Output of a DFT surrogate for possibly hypothetical materials (not calculations):

Within ML-GGA-PBEsol, cubic Ir₂DyGdO₇ (Fd3̄m, #227) is found to have a shear modulus G of 91 GPa.
Ti3Cu4 on Ge(111) was studied in ML-r2SCAN with HSE06 band edges (remark: this method failed a lab check), where its electron Schottky barrier equals 0.48 eV.
Within ML-r2SCAN+rVV10, the hexagonal GaAsO₃ (0001) surface (P6₃22, #182) is found to have an IP of 6.18 eV.
Within ML-r²SCAN, the neutral Se vacancy (V_{Se}) in monoclinic PdTeSe₂ (P2₁/c, #14) (selenium chemical potential at its upper limit) is found to have a defect formation energy of 1.21 eV.
monoclinic Pd₂NiTe₆ (C2/m, #12) was studied in ML-r2SCAN+rVV10, where its shear modulus G equals 22.8 GPa.
TiO₂ (100) (P4₂/mnm) with an orthorhombic In₄Se₃ (010) overlayer was studied in ML-r2SCAN+rVV10 with HSE06 band edges, where its VBO (film − the substrate) equals 2.94 eV.
Within ML-r²SCAN, ScIr3B2 (P-62m) is found to have a bare plasma frequency ωpl of 3.84 eV.
Within ML-r²SCAN, crystalline Ni3Ti on amorphous Al2O3 (remark: a learned potential made the glass; this method failed a lab check) is found to have a Φm,eff of 4.25 eV.
Within ML-r2SCAN+rVV10, an orthorhombic TiGe₂ (010)/CsCl-type LiTl (110) junction, coincidence cell 3 (remark: this method failed a lab check) is found to have a work of separation W_sep of 1.47 J m⁻².
Within ML-r2SCAN+rVV10, the (0001) surface of CuBeAlO3 (P3m1) is found to have a surface energy σ of 1.95 J m⁻².
orthorhombic AgBPS₂ (Cmc2₁, #36) was studied in ML-r²SCAN, where its εs equals 9.6.
Within ML-HSE06, BaTeF6 (Fdd2) is found to have an optical permittivity ε_opt of 2.32.
A dilute Mn solute in Al (P63/mmc) was studied in ML-r²SCAN, where its solution energy relative to the elemental solute equals -0.52 eV.
Within ML-r²SCAN, tetragonal ZrGaKO₄ (I4̄, #82) is found to have a predicted band-gap energy of 4.72 eV.
Within ML-r2SCAN+U, Cu2NiIrTe6 (I4/mmm) is found to have an E_form of -0.11 eV atom⁻¹.
Within an ML model of a dielectric-dependent hybrid with spin–orbit coupling, the SrHfO₃/CaSnO₃ heterojunction, strained to SrTiO₃ (001) (remark: this method failed a lab check) is found to have a VBO (first layer − the second layer) of 0.37 eV.
Ta(110) on PbF2(111) (fluorite structure) was studied in ML-r2SCAN+rVV10 with HSE06 band edges, where its electron Schottky barrier equals 2.26 eV.
Within ML-r2SCAN with hybrid band edges, MoTe₂ monolayer with an a-LuTaO₄ overlayer (remark: a learned potential made the glass; this method failed a lab check) is found to have a conduction band offset (insulator relative to the semiconductor) of 1.52 eV.
crystalline PdIr on amorphous ZrO2 was studied in ML-r²SCAN (remark: a learned potential made the glass; this method failed a lab check), where its Φm,eff equals 4.99 eV.
monoclinic MnFeCdLi₃Na₃Se₆ (C2/m, #12) was studied in ML-HSE06, where its predicted band-gap energy equals 2.32 eV.
non-crystalline Ga₂Si₃Sb₂₄Se₇₁ was studied in an ML model of a learned potential, where its mass per unit volume equals 4.85 g/cm³.
Within ML-r2SCAN+rVV10, a cubic FeNi₃ (111)/cubic ZrRu (111) junction (remark: this method failed a lab check) is found to have a work of separation W_sep of 4.07 J m⁻².
the lithium niobate-type LiTaO₃ (112̄0)/Ag (111) interface was studied in ML-r2SCAN+rVV10 with HSE06 band edges, where its electron Schottky barrier equals 1.24 eV.
Within ML-r²SCAN, tetragonal Ir₂MoMn₅ (P4̄m2, #115) is found to have a bare plasma frequency ωpl of 3.08 eV.